Estimated by a model fitted to DFT

ScGe2(021)/body-centered cubic W(110) junction by estimated r2SCAN+rVV10 → ideal work of separation (W_sep) 3.53 J/m2
I4/mmm WSi2(001) on Fd-3m LiGa(111) by estimated r2SCAN+rVV10 → ideal work of separation (W_sep) 1.9 J/m2